Machine-learning estimates, not calculations

θ-Al2O3 (C2/m), Si on Al's site next to Zr on Al's site; ML-predicted HSE06 (remark: shallow levels aren't counted); ε(-1/-2) − Ev 6.32 eV
monoclinic HfO₂ (#14), Sr_Hf–P_Hf; ML-predicted HSE06 (remark: shallow levels aren't counted); ε(-1/-3) − Ev 4.56 eV
bixbyite In2O3 (Ia-3), N on O's site next to S on O's site; surrogate HSE06 (remark: shallow levels aren't counted); ε(+3/+1) − Ev 1.49 eV
diamond cubic Si (Fd-3m), Pd on Si's site next to interstitial O; ML-predicted HSE06 (remark: shallow levels aren't counted); ε(0/-1) − Ev 0.94 eV
4H-SiC (P63mc), Cl on C's site next to S on C's site; surrogate HSE06 (remark: shallow levels aren't counted); ε(+5/+4) − Ev 1.02 eV
alpha-quartz GeO₂, Ti_Ge–Br_O; estimated HSE06 (remark: shallow levels aren't counted); ε(+1/0) − Ev 4.9 eV
ordered Hf₀.₅Zr₀.₅O₂ (#7), Zn_Hf–Al_Zr, modeled as an ordered alloy; ML-predicted HSE06 (remark: shallow levels aren't counted); ε(-1/-3) − Ev 1.67 eV
zinc-blende AlAs (#216), Ti_Al–Re_Al; ML-estimated HSE06 (remark: shallow levels aren't counted); ε(+1/0) − Ev 1.01 eV